Estimated by a model fitted to DFT

Calculations on CdCN2 (11-20) [R-3m] on top of CdF2 (110) [Fm-3m] with surrogate r2SCAN+rVV10 yield an ideal work of separation of 0.9 J/m².